Machine-learning estimates, not calculations

Compound & Functional & Remark & W_sep [J/m²] \\
\hline
orthorhombic Ti3B4(001)/cubic TaN(100) junction & estimated r2SCAN+rVV10 & - & 5.15 \\
C2/c LaNbO4(010) on F-43m SiC(110) & estimated r2SCAN+rVV10 & - & 1.57 \\
hexagonal Pt2Si3(0001)/rhombohedral RbLaS2(0001) junction & estimated r2SCAN+rVV10 & this method failed a lab check: work of separation & 0.3 \\
monoclinic TaAs2(10-1)/cubic TaN(100) junction & estimated r2SCAN+rVV10 & - & 1.73 \\
I41/amd YSi2(001) on P42/mnm SnO2(100) & estimated r2SCAN+rVV10 & this method failed a lab check: work of separation & 1.93 \\
rhombohedral CaCN2(01-12)/rhombohedral GeSb2Te4(0001) junction & estimated r2SCAN+rVV10 & - & 0.32 \\
rocksaline MgMoN2(0001)/c-BN(111)B junction & estimated r2SCAN+rVV10 & - & 3.13 \\
cubic V3Ge(100)/WC-type MoP(10-10) junction & estimated r2SCAN+rVV10 & - & 3.83 \\